Does anyone have the ML-estimated Poisson's ratio of TiZnSiNi2As4 handy?
It's 0.29.